Machine-learning estimates, not calculations

According to ML-r²SCAN+rVV10, zinc-blende boron nitride (110)/cubic gallium antimonide (110) has a work of separation (WoS) of 0.3 J m⁻². At the ML-r²SCAN+rVV10 level, P63/mmc Pt2B(0001) on Pm-3m LaAlO3(110) (remark: this method failed a lab check: work of separation) shows a work of separation (WoS) of 1.4 J m⁻². According to ML-r²SCAN+rVV10, lanthanum (111) on top of tungsten disilicide (110) (remark: this method has passed no lab check, and failed one on pairs that react) has an interfacial cleavage energy of 2.9 J m⁻². According to ML-r²SCAN+rVV10, osmium (0001) on top of lithium fluoride (110) (remark: this method failed a lab check: a work of adhesion's change between two substrates) has an interfacial cleavage energy of 0.7 J m⁻². At the ML-r²SCAN+rVV10 level, Fd-3m YIr2(110) on P63/mcm Ti5Si3(10-10) shows a work of separation (WoS) of 5.9 J m⁻². According to ML-r²SCAN+rVV10, Ag(111) on B-ended YB2(0001) (aluminium diboride structure) (remark: this method has passed no lab check, and failed one on pairs that react) has an interfacial cleavage energy of 3 J m⁻². At the ML-r²SCAN+rVV10 level, cubic scandium monosulfide (100)/P-AuBr (001) (remark: this method failed a lab check: work of separation) shows a work of separation (WoS) of 0.5 J m⁻². At the ML-r²SCAN+rVV10 level, cubic iron (100)/B32 LiGa (111) shows a work of separation (WoS) of 2.5 J m⁻². At the ML-r²SCAN+rVV10 level, CoAl(110) on Ti-ended Ti5Si3(0001) (Mn5Si3 structure) (remark: this method has passed no lab check, and failed one on pairs that react) shows an interfacial cleavage energy of 3.1 J m⁻². At the ML-r²SCAN+rVV10 level, tetragonal zirconium monosulfide (001)/cubic actinium dihydride (111) shows a work of separation (WoS) of 1 J m⁻². According to ML-r²SCAN+rVV10, tetragonal tantalum arsenide (103)/tetragonal molybdenum disilicide (101) has a work of separation (WoS) of 2.2 J m⁻². According to ML-r²SCAN+rVV10, cubic ZrRh$_3$ (100)/orthorhombic nickel germanide (001) has a work of separation (WoS) of 3.9 J m⁻². At the ML-r²SCAN+rVV10 level, I4/mcm Ta5Ge3(101) on R-3m Ba3As2O8(0001) (remark: this method failed a lab check: work of separation) shows a work of separation (WoS) of 1 J m⁻². At the ML-r²SCAN+rVV10 level, cubic thorium mononitride (100)/orthorhombic CaTi$_2$O$_4$ (001) shows a work of separation (WoS) of 1.6 J m⁻². At the ML-r²SCAN+rVV10 level, P4/mmm TiAl(001) on Fd-3m LiGa(110) shows a work of separation (WoS) of 2.8 J m⁻². According to ML-r²SCAN+rVV10, cubic hafnium dodecaboride (100)/hexagonal Ti$_2$AlC (0001) has a work of separation (WoS) of 5.3 J m⁻².